These calculated values have been blurred a little, so none is exact

| formula | case | method | binding energy (> 0 is attractive) for neutral pair from neutral constituents [eV] |
|---|---|---|---|
| baddeleyite-type hafnium(IV) oxide | Mg on the Hf site adjacent to W on the Hf site (Mg_Hf–W_Hf) | approximate HSE06 | 5.32 |